Approximate values: calculated results with some random noise added.

The approximate HSE06 hybrid DFT ΔEm ([0 0 1] direction) for Pt migration by the interstitial mechanism in SnO2 (P42/mnm, rutile, charge +2) is about 1.2 eV.
The approximate HSE06 hybrid DFT result for the pairing energy for neutral defects (energy cost of separating the pair) of the O_i–O_i center in Si is about 0.88 eV.
The table lists the approximate HSE06 hybrid DFT (-/0) CTL below the CBM for Al_Si in zinc-blende SiC (remark: Al_Si(0) may not be converged) as 1.47 eV.
What does approximate HSE06 hybrid DFT give for the segregation energy from bulk GaAs of the Zn-for-Al or Zn-for-Ga substitution at the heterointerface of Al0.5Ga0.5As on (001)-oriented GaAs (1.56×10¹⁴ per cm²)? about 0.0 eV.
For P42/mnm GeO2(100) on Pna21 LiB3O5(100), approximate r2SCAN+rVV10 with HSE06 band edges gives the valence band lineup (film measured from the substrate) as 0.67 eV.
Here the conduction band lineup (top layer measured from the bottom layer) for 1L-GeH/1L-BiTeI (remark: unreliable, as it has next to no gap) is given by approximate r2SCAN+rVV10 with HSE06 band edges as about 1.9 eV.
Approximate r2SCAN meta-GGA predicts the Arrhenius activation energy for diffusion for Mg migration by the vacancy mechanism in Co (P63/mmc, hcp, on Co's site, paired with a vacancy of Co) to be 2.42 eV.
What does approximate HSE06 hybrid DFT give for the pairing energy for neutral defects (energy cost of separating the pair) of the Ge_In–Ge_In center in bixbyite In2O3? -0.6 eV.
Within approximate HSE06 hybrid DFT, the metastable (0/+) CTL above the VBM for the Vac_O–S_O center in alpha-quartz SiO2 comes to 1.9 eV.
The short answer is that the approximate r2SCAN meta-GGA ΔEm ([0 0 1] direction) for vacancy-assisted diffusion of substitutional N on O sites in polar orthorhombic HfO2 (Pca21, orthorhombic, singly negative) (remark: The program warned of excitonic_instability at the lowest form or on the highest hop, so an electronic state may not be the lowest; At the highest saddle the closed shell isn't the lowest electronic state; If the spin changes on the way, to 2 unpaired electrons, the barrier in HSE06 could be as low as 3.03 eV) is 2.86 eV.
Next is Ga-doped a-Ti0.50(Si,Ge)0.50/Si0.5Ge0.5 contact sample 13 (dopant on Si site 1, plane 2, coordination: 1 Ge + 3 Si), where approximate r2SCAN (Ansatz, on VASP's structure) puts the electron injection barrier shift at about 0.11 eV.
Q: What is the approximate r2SCAN+rVV10 work of separation for rhombohedral GeTe (11-20)/CaF2 (111)? A: about 0.14 J/m^2.
The approximate HSE06+SOC prediction for the conduction band lineup (second layer measured from the first layer) of Si0.4375Ge0.5625/Si0.6875Ge0.3125 on Si(001) is about 0.15 eV.
For reference, the approximate HSE06 hybrid DFT migration barrier in all three dimensions for N migration by the vacancy mechanism in Ge (Fd-3m, diamond-cubic, on Ge's site, paired with a vacancy of Ge, charge -2, unpaired electrons: 1) (remark: The search reached its limit of time before it had tried every likely hop, so a lower path is likelier than usual; r2SCAN's barrier changed by +0.30 eV from the smaller supercell to the larger, so it may not be converged in the cell's size; At the lowest form or the saddle a carrier is only weakly bound, and spreads over much of the supercell) is about 2.52 eV.
Within approximate HSE06 hybrid DFT, the energy change on moving from the main interface site to an interstitial site in the bulk of silicon for Cl in an interfacial interstitial site of the Si0.5Ge0.5/Si(110) heterostructure (1.19×10¹⁴ per cm²) (remark: the alloy is an ordered stand-in) comes to 0.28 eV.
Q: What is the approximate HSE06 hybrid DFT metastable (4+/5+) CTL above the VBM for the N_O–Be_Ga center in β-Ga2O3 (remark: Be_Ga–N_O(+4) has rearranged away from the named sites; Be_Ga–N_O(+4) may not be converged; the host may rearrange around Be_Ga–N_O(+4))? A: about 0.39 eV.
